Machine-learning estimates (not simulated directly).

compound; symmetry; case; theory; remark; result
Ga2GeSe; I-42d; interstitial Ge, in the growth that favours it most; ML-r2SCAN+rVV10 with HSE06 band edges; further charges may be stable; energy of defect formation with the Fermi level at the gap centre 2.86 eV
Lu2TiS5; C2/m; chlorine atom occupying a sulfur lattice site, under the most favorable growth conditions for the defect; ML-r2SCAN with HSE06 band edges; further charges may be stable; energy of defect formation with the Fermi level at the gap centre -0.31 eV
Ag2MgSiTe4; I-42m; boron atom occupying a silicon lattice site; an ML model of the study of a defect (r2SCAN+rVV10, against HSE06's band edges); further charges may be stable; mid-gap defect formation energy in the most favourable chemical-potential limit 0.85 eV
PNH3F5; P2_1; nitrogen on the fluorine site, under the most favorable growth conditions for the defect; ML-r2SCAN+rVV10 with HSE06 band edges; further charges may be stable; energy of defect formation with the Fermi level at the gap centre 3.57 eV
GaAlO3; R32; promethium atom occupying a gallium lattice site, under the most favorable growth conditions for the defect; ML-r2SCAN with HSE06 band edges; further charges may be stable; energy of defect formation with the Fermi level at the gap centre 3.07 eV
MgSe2O5; Pbcn; Ca on Mg's site, in the growth that favours it most; ML-r2SCAN with HSE06 band edges; further charges may be stable; energy of defect formation with the Fermi level at the gap centre 0.65 eV
Mg5CdO6; C2/m; Mg vacancy, in the growth that favours it most; ML-r2SCAN with HSE06 band edges; further charges may be stable; energy of defect formation with the Fermi level at the gap centre 0.81 eV
K3SiPo3; C2/c; interstitial silver atom; an ML model of the study of a defect (r2SCAN+rVV10, against HSE06's band edges); further charges may be stable; mid-gap defect formation energy in the most favourable chemical-potential limit 0.97 eV